GdAc$_3$Ga$_4$O$_{12}$ (Pm, No. 6); ML-r²SCAN; rigidity modulus: 89 GPa
CaGa$_3$Ti$_4$O$_{12}$ (P1, No. 1); ML-r2SCAN+U; rigidity modulus: 79 GPa
Yb3ZnFe2 (R-3); ML-r²SCAN; rigidity modulus: 23.1 GPa
Ti6BrN2Cl6O3 (P-6); ML-r²SCAN; rigidity modulus: 17.4 GPa